an ML model of the study of adsorption in HSE06 (starting from r2SCAN+rVV10's structures) gives the (10-12) facet of CrGe₂ (chromium germanide) (P6₂22) an energy of hydrogen adsorption with the Heyd–Scuseria–Ernzerhof (HSE06) functional of -0.06 eV. ML-r2SCAN+rVV10 predicts that glassy arsenic-tellurium-selenium (5 at.% As, 73 at.% Te and 22 at.% Se) (remark: a learned potential made the glass) has a Young's modulus (Y) of 17.9 GPa. ML-r2SCAN meta-GGA predicts that TlCuHfS₃ (thallium copper hafnium sulfide) (P2₁/m) has an average electron effective mass of 0.76 m_e. ML-r2SCAN with HSE06 band edges gives Co on Mg's site in SrMg3TiN4 (I41/a) (remark: further charges may be stable) an acceptor ionization energy (-/0) of 2.71 eV. ML-r2SCAN, quasi-harmonic to first order predicts that ordered Ta₀.₂₅Nb₀.₇₅TiO (P4/nmm) has an αV/3 at 300 K (r2SCAN) of 6.9 ×10⁻⁶ K⁻¹. ML-HSE06 with spin-orbit coupling where it matters, over all directions predicts that SrMgIn₂O₅ (strontium magnesium indium oxide) (P2₁) has an average electron effective mass of 0.32 m_e. ML-r2SCAN+rVV10 predicts that S-terminated 211 MAX-structured Ti₂SC(0001) covered by thallium(0001) (remark: this method failed a lab check) has an ideal work of separation of 1.13 J/m^2. ML-r2SCAN with HSE06's shift predicts that amorphous Si46Al33Y16B5 oxynitride with 45% N (remark: a learned potential made the glass; this method failed a lab check) has an estimated Tauc optical gap of 4.75 eV.